amorphous In11Ge34Te55 (at.%) by ML-r2SCAN with HSE06's shift (remark: a learned potential made the glass; this method failed a lab check) => estimated Tauc gap 0.44 eV